# ML estimates for real and hypothetical materials (not simulated directly)

Calculations on the diamond(110)–Nb interface with ML-r²SCAN yield an interfacial energy per unit area (γ_int) of 2.90 J m⁻². Calculations on FO4PSn2 (#113) with ML-HSE yield a predicted E_gap of 3.88 eV. Calculations on Ba4F6O (#111) with ML-r²SCAN yield a predicted E_gap of 3.95 eV. With ML-HSE06+SOC, we obtain for the MgSe–InP heterointerface (substrate: InAs(110)) (remark: this method failed a lab check) a conduction-band offset (InP minus MgSe) of -0.94 eV. With ML-RPBE, we obtain for the (001) facet of Co2Ge4Zr3 (#12) a RPBE-calculated sulfur adsorption energy ΔE_S* of -1.93 eV. Calculations on a neutral I monovacancy (V(I)) in Br2IK7O2 (#139) (I-rich) with ML-r²SCAN yield an E_f of 3.86 eV. Calculations on Hf6Rh7Zn16 (#225) with ML-r²SCAN yield a heat of formation of -0.46 eV atom⁻¹. With ML-r²SCAN, we obtain for Co2V5 (P63/mmc) (remark: without LO-TO splitting) an ω_max(Γ) of 364 cm⁻¹. With ML-HSE06+SOC, we obtain for the GaN–In0.1875Al0.0625Ga0.75N heterointerface (substrate: ZnO(0001)) (remark: this method failed a lab check) a conduction-band offset (In0.1875Al0.0625Ga0.75N minus GaN) of -0.39 eV. Calculations on amorphous Sn54Si23Ni23 oxide with ML-r²SCAN+rVV10 (remark: a learned potential made the glass) yield a mass density (ρ) of 5.35 g cm⁻³. With ML-r²SCAN, we obtain for AgPtRuY (#123) a predicted E_gap of 0.00 eV. Calculations on tetragonal CoF2(110)/cubic InSb(100) with ML-r²SCAN+rVV10 (remark: this method failed a lab check) yield a separation work of 0.80 J m⁻². With ML-r²SCAN+rVV10 with HSE06 band edges, we obtain for tetragonal La2O2Te(101) on a trigonal ZrSe2(0001) substrate, lattice match 2 a valence-band offset (La2O2Te minus ZrSe2) of 0.56 eV. Calculations on KO4PSr (#19) with ML-r²SCAN (remark: without LO-TO splitting) yield an ω_max(Γ) of 1078 cm⁻¹. With ML-r²SCAN+rVV10 with HSE06 band edges, we obtain for O substituting for Bi (O(Bi)) in Bi2Br9Rb3 (#164) (in the growth that favours it most) (remark: further charges may be stable) a defect formation energy with E_F halfway between the VBM and CBM of 2.27 eV. Calculations on the (001) surface of C5H5Br5 (P21/c) (from the bulk band edges) with ML-HSE yield an IP of 7.09 eV. With ML-r²SCAN+rVV10, we obtain for hexagonal InN(10-10)/orthorhombic Sr2Si(001) (remark: this method failed a lab check) a separation work of 1.75 J m⁻². Calculations on the cubic Al(100)/monoclinic SrBiO3(010) interface with ML-r²SCAN+rVV10 with HSE06 band edges (remark: this method failed a lab check) yield an E_c − E_F at the interface of -0.18 eV. Calculations on selenium in copper at 500 K with ML-r²SCAN yield a free energy of solute segregation to grain boundaries of -0.83 eV. Calculations on the (11-1) facet of FeIrO4 (#13) (from the bulk band edges) with ML-HSE yield an IP of 7.03 eV. With ML-r²SCAN+rVV10, we obtain for bilayer NbOsS4 (remark: this method failed a lab check) an interfacial work of separation of 0.370 J m⁻². With ML-r²SCAN with hybrid band edges, we obtain for the a-Si0.7Al0.3O1.85/4H-SiC heterojunction (remark: a learned potential made the glass; this method failed a lab check) a conduction-band offset (Si0.7Al0.3O1.85 minus 4H-SiC) of 2.37 eV. Calculations on Ba2Cu4Se3Te (#186) with ML-r²SCAN and r²SCAN+rVV10 yield a high-frequency relative permittivity of 8.7. With ML-r²SCAN, we obtain for the (112) facet of AgO4PSr (#63) an IP of 5.45 eV. With ML-r²SCAN, we obtain for GdAs2Se (P-1) a bulk modulus B of 55 GPa. Calculations on GeSe monolayer/CoSi2(111) with ML-r²SCAN+rVV10 with HSE06 band edges (remark: this method failed a lab check) yield an E_c − E_F at the interface of 1.16 eV. Calculations on the (0001) surface of Al2Zn3In5Ag3Au2 (R-3m) with ML-r²SCAN yield a work function Φ of 4.20 eV. Calculations on glassy Hf0.87Ti0.08La0.05Ox with ML-r²SCAN with HSE06's shift (remark: a learned potential made the glass; this method failed a lab check) yield a predicted Tauc bandgap E_g of 4.52 eV. With ML-r²SCAN, we obtain for Ru10ScSi2 (#12) a shear modulus of elasticity of 114 GPa. With an ML model of a dielectric-dependent hybrid+SOC, we obtain for the Ca0.5Pb0.5Zr0.25Ti0.75O3–SrHfO3 heterointerface (substrate: AgSbO3(001)) (remark: this method failed a lab check) a conduction-band offset (SrHfO3 minus Ca0.5Pb0.5Zr0.25Ti0.75O3) of 2.17 eV. With ML-r²SCAN, we obtain for melt-quenched amorphous Ca0.73Ba0.2Ti0.07 (remark: a learned potential made the glass; the modulus is about 15% above a fully relaxed glass's) an E of 16.2 GPa. Calculations on the In0.25Al0.5625Ga0.1875As0.5Sb0.5–InAlSb (25% In) heterointerface (substrate: InP(001)) with ML-HSE06+SOC (remark: this method failed a lab check) yield a conduction-band offset (In0.25Al0.75Sb minus In0.25Al0.5625Ga0.1875As0.5Sb0.5) of -0.08 eV.